Estimates, from a fitted model

Columns: ML-estimated bandgap [eV]; ML-estimated Young's modulus [GPa]; ML-estimated electronic permittivity; ML-estimated total thermal conductivity [W/(m K)]; ML-estimated incompressibility [GPa]
O₁₈Sr₂Te₃V₄ 2.53 75 4.51 1.4 56
Ni₃O₄Sr 1.73 173 4.89 6.8 136
NaCo2BF2O3 3.61 88 2.61 2.8 77
GaKSe₆Si₂ 2.78 35.7 5.4 0.9 25.3
Ba2LuNb2N6 1.80 174 7.3 2.5 115
NaSbTe₃ 0.76 22.2 12.7 0.74 21.8
Ga₀.₉₆Sb₀.₀₄Te 1.41 40.1 9.5 4.6 31.9
Cs₁.₉₆Li₀.₀₄SeO₄ 5.31 25.5 2.53 0.9 22.0
Tl₀.₀₃In₀.₉₇Cl₃ 4.82 20.7 3.19 1.4 14.1
CsBa2Nb2.9Ta0.1O10 (space group P4/mmm) 3.28 132 4.37 1.4 88
PRb 1.31 23.3 5.6 1.2 18.9
MnN₄Sn₂Zn 1.30 191 7.3 13 152
CoNaSe₂ 0.87 71 9.3 2.8 53
Ge₂PSb₃Zn₂ 0.80 81 14.0 3.8 63
BaCu₂GeO₄ 2.40 85 3.90 1.7 79
CsRbSe (space group Pnma, #62) 3.07 16.1 3.57 0.64 14.9
CuIn0.37Al0.63S2 2.46 82 5.8 2.2 84
Bi₄CsSbSe₉Zn 0.77 38.5 11.9 0.39 30.8
KScTe₂ (space group R3̄m, #166) 1.69 49.3 6.9 2.0 32.1
Cu₂ZnSn₀.₈Ge₀.₂S₄ 1.58 81 7.3 3.6 73
O₄RuZn 0.46 151 11.3 4.4 158
Si₀.₄B₅.₆As (space group R3̄m, #166) 3.13 380 7.2 42 157
Br₆Cs₄Sn 3.64 14.4 3.00 0.29 10.6
Cl₃H₄O₁₁Yb 4.08 32.7 2.58 1.6 22.8
Fe2Ag2HgBr8 2.67 19.1 4.20 0.43 17.2
Zr₉.₁O₃.₉S₂₄ 2.10 73 6.6 4.1 54
Ag₃LaO₈P₂ 3.71 69 3.41 0.9 85
AgGaSe₁.₈S₀.₂ (space group Ibam, #72) 1.87 48.7 6.9 0.56 53
BiO₆Sr₂V (space group Cmc2₁, #36) 2.97 73 3.82 1.5 57
Cd₃EuMn₄O₁₂ 1.47 183 6.7 3.3 198
Nd₀.₉La₂.₁ReO₈ 2.13 140 4.63 1.9 127
B₀.₉Ga₀.₁As₀.₁₉Sb₀.₈₁ 1.30 183 10.8 44 108